Approximate values from a learned model for known or invented materials (not first-principles results)

ML-r²SCAN run on a-SiO2/a-HfO2 interface with Pb–P oxide interlayer (cation ratio 75:25) (remark: a learned potential made the glass; this method failed a lab check; the HfO2 is largely crystalline) finished: V_t shift = -0.856 V
ML-r²SCAN run on (11-2)-oriented Ca2LaGaPtS3O4 surface [P-1] finished: ionisation energy = 5.19 eV
ML-r2SCAN+rVV10 run on amorphous Y18Se28Te54 (remark: a learned potential made the glass) finished: formation energy relative to the pure elements = -0.47 eV per atom
ML-r2SCAN+rVV10 with HSE06 band edges run on P212121 GeF2(101) on P63/mmc MoS2(0001) finished: valence-band offset (GeF2 minus MoS2) = -1.42 eV
ML-r2SCAN with HSE06 band edges run on Ag2VO2(AsO4) [P-1], vacant vanadium site (remark: further charges may be stable) finished: charge-state transition level (0/1−) referenced to the VBM = 1.17 eV
ML-r²SCAN run on amorphous Fe63Y18Si19 alloy (remark: a learned potential made the glass) finished: material density = 6.08 g/cm³
ML-HSE06 on a learned potential's paths run on BaLu2O4 [Cmcm], vacancy-mediated barium self-diffusion, ion charge: 2, path: the easiest finished: E_m = 0.88 eV
ML-r2SCAN+rVV10 run on amorphous Hf47W35Nb18 oxide (remark: a learned potential made the glass) finished: formation energy relative to the pure elements = -2.94 eV per atom
ML-DD-RSH-CAM run on Zn5(AuO3)3F [Pnma], vacant fluorine site (remark: further charges may be stable) finished: charge-state transition level (1+/0) referenced to the VBM = 2.93 eV
ML-r2SCAN+rVV10 run on Na2S3 [Fdd2] finished: compression modulus = 23.7 GPa
ML-r²SCAN run on a-La0.41Si0.37Ta0.22O1.16N0.497 (remark: a learned potential made the glass) finished: energy of formation (E_form) = -2.68 eV per atom
ML-r²SCAN run on La2Cr2Sn2Al [I41/acd] finished: formation energy per atom = -0.51 eV per atom
ML-HSE06 run on ScHSe [P-6m2] finished: predicted E_gap = 1.42 eV
an ML model of the study of adsorption in HSE06+D4 (starting from r2SCAN's structures) run on Sc2Mg3Rh2 [Cmmm], (100) surface finished: OH adsorption energy (HSE06+D4) = -2.21 eV
ML-r2SCAN+rVV10 run on cubic AlAs (110)/monoclinic LuTaO4 (010) stack (remark: this method failed a lab check) finished: interface separation energy = 0.68 J/m2
ML-r2SCAN with HSE06 band edges run on Ba2ZnN2 [I4/mmm], substitutional carbon impurity at the nitrogen site, at the defect's most favorable μ limit (remark: further charges may be stable) finished: energy of defect formation with the Fermi level at the gap centre = 3.28 eV